Machine-learning estimates (not calculations):

Zr2IrAl3 in #194 | ML-DFT (r2SCAN) | lowest plasma frequency ωp: 2.42 eV
Mg2VN3 in #15, (20-1) surface, from the bulk band edges | ML-DFT (r2SCAN) | conduction band minimum below the vacuum level: 3.55 eV
amorphous Fe92P8 oxynitride with 36% N | ML-r2SCAN+rVV10 (remark: a learned potential made the glass) | average number of nearest neighbors per cation: 4.60
CaZn3SeO6 in #2 | ML-DFT (r2SCAN) | birefringence δ: 0.105
LaAlIrO6 in #163 | ML-r2SCAN and HSE06 | reflectance R (hν < Eg): 0.152
Ta3GaSbS in #189 | ML-DFT (r2SCAN) | DOS at EF with SOC: 0.486 per eV per atom
rhombohedral KHoS2(10-11) on top of tetragonal CuInSe2(101) | ML-r2SCAN+rVV10 with HSE06 band edges (remark: 4f levels left out) | band offset CBM(film) − CBM(substrate): 1.56 eV
MnFe4Si in #156 | ML-DFT (r2SCAN) | energy of cohesion: 4.49 eV per atom
Hg4NF5 in #71, calculated at 300 K | ML-DFT (r2SCAN) | frequency at 50% cumulative lattice thermal conductivity: 33.6 cm^-1
Ca3Nb2O8 in #166 | ML-DFT (r2SCAN) | theoretical density: 3.82 g/cm3
ZnBeS2 in Pna21 | ML-r2SCAN+rVV10 | formation energy with SOC: -1.10 eV per atom
ScNb2PO9 in #2 | ML-r2SCAN+U shifted to the HSE06 gap | long-wavelength refractive index: 2.04
MgZnGe2As4 in #82 | ML-DFT (r2SCAN) | largest electromechanical coupling k_t²: 0.00 %
CdSrNi2O6 in P-6m2 | ML-hybrid DFT (HSE06) | optical polarizability: 17.1 Å³ per formula unit
Y2In3CuAg in C2/m | ML-DFT (r2SCAN) (remark: probably metallic, and in good metals electrons carry most of the heat) | minimum lattice contribution to the thermal conductivity: 0.624 W/m·K
Si2La3 in #166 | ML-r2SCAN+rVV10 | estimated electronic band gap Eg with SOC included: 0.00 eV
C40 TaGe2(10-11) grown on orthorhombic Ta3S2(010) | ML-r2SCAN+rVV10 | work function difference (film minus the substrate): -0.38 eV
Zn3BeAl8O16 in #186, V_O^{×}, μ_O at the O-rich limit | ML-DFT (r2SCAN) | change in net magnetic moment: 0.00 μ_B
V3O2 in #167 | ML-DFT (r2SCAN) | B/G ratio: 2.05
Ta3Nb5Bi3P10W3 in #1 | ML-DFT (r2SCAN) | energy of cohesion: 5.63 eV per atom
Sc3RhPt5 in #189 | ML-DFT (r2SCAN) | free-carrier plasma energy without interband screening: 3.73 eV
ordered Mg0.5Cd0.5S in #33 | ML-r2SCAN with spin–orbit coupling | coefficient α of the SOC-induced valence-band spin splitting: 0.0646 eV Å
La4AsCu3 in I4/mmm | ML-r2SCAN+rVV10 | elastic constant C33: 88 GPa
Ni3Ti3Sb2O16 in #1 | ML-r2SCAN+U | energy separation to the next valence band of the same spin: 0.099 eV
NH4NaSe7As2Sm in #14 | ML-r2SCAN+rVV10 | electron effective mass mn* (density of states): 1.22 m_e
La4MnCo3W3 in #62 | ML-DFT (r2SCAN) | lowest plasma frequency ωp: 1.36 eV
NaBe2V3Zn4O14 in #74 | ML-r2SCAN with spin–orbit coupling | SOC-induced spin-splitting parameter α (conduction band): 0.0000 eV Å
Cs3MgCu2P2 in #6 | ML-r2SCAN+rVV10 | electron effective mass mn* (density of states): 0.70 m_e
ordered Hf0.75Zr0.25 in #43 | ML-DFT (r2SCAN) | volume: 22.7 Å3/atom
K2ZnZrTe3S in Pm | ML-DFT (r2SCAN) | theoretical density: 4.33 g/cm3
Y8GaP4S3 in #166 | ML-DFT (r2SCAN) | Debye sound velocity vD: 3.88 km/s
LaAg4C3 in #123 | ML-DFT (r2SCAN) | ε″ (interband, 0.5 eV): 35.9